Task: estimate the ML-HSE06 hybrid DFT result for the cesium lithium hafnium selenide CsLiHfSe<sub>3</sub> (Cmcm, no. 63).
Answer: predicted lowest direct bandgap 1.94 eV